## La4Y15Mg4Zn15Sn2 (P4/mmm)
ML-r²SCAN results
RMS Fermi velocity: 2.49 ×10⁵ m/s

## AlGa3Ag2Ir21Ru7 (C2/m)
ML-r²SCAN results
RMS Fermi velocity: 3.25 ×10⁵ m/s

## TiRuAg (P4/nmm)
ML-r2SCAN+rVV10 results
RMS Fermi velocity: 4.77 ×10⁵ m/s

## ScZrAl4 (F-43m)
ML-r²SCAN results
RMS Fermi velocity: 3.78 ×10⁵ m/s